Machine-learning estimates, not calculations

With surrogate HSE, we obtain for the Ca–Ca complex (Ca_Hf–Ca_Hf) in monoclinic HfO2 in P2_1/c, #14 a binding energy E_b for Ca_Hf⁻ + Ca_Hf⁰ -> (Ca_Hf-Ca_Hf)⁻ (positive = bound) of 1.07 eV.
With estimated HSE, we obtain for the Be–Ni complex (Be_i–Ni_Ga) in α-GaN a binding energy E_b for neutral defects (positive = bound) of 3.77 eV.